Q: What does ML-r²SCAN give for a C10H8N2O4Zn(10-1) slab in P-1, no. 2?
A: The IP is 6.11 eV.

Q: What does ML-r²SCAN with hybrid band edges give for a-Al0.6In0.4O1.29N0.14/GaAs (remark: a learned potential made the glass; this method failed a lab check)?
A: The ΔEc (insulator relative to the semiconductor) is -0.06 eV.

Task: estimate the ML model of the study of adsorption in HSE06+D4 (starting from r²SCAN+rVV10's structures) result for a Mo6FeRh3N2(20-1) slab in P21, no. 4.
Answer: ΔE_ads(CO) at the HSE06-D4 level -2.41 eV

Task: estimate the ML model of a learned potential result for amorphous germanium-antimony-tellurium-selenium (50 at.% Ge, 6 at.% Sb, 36 at.% Te and 8 at.% Se).
Answer: density 5.29 g/cm3

Q: What does ML-r²SCAN give for SrScAlH8 in P-3, no. 147?
A: The static εr is 12.1.

Task: estimate the ML-r²SCAN result for V4Zn2HPt2 in I-4m2, no. 119.
Answer: plasma energy 2.32 eV

Q: What does ML-r²SCAN give for Rb2SrSn2Te4 in C2/m, no. 12 (calculated at 300 K)?
A: The phonon thermal conductivity of the isotopically pure crystal is 0.61 W m⁻¹ K⁻¹.

Task: estimate the ML-HSE result for a H-site vacancy (V_{H}) in Na16H12Rb2O6 in P21/c, no. 14 (remark: further charges may be stable).
Answer: (0/-1) level relative to the valence band maximum 2.94 eV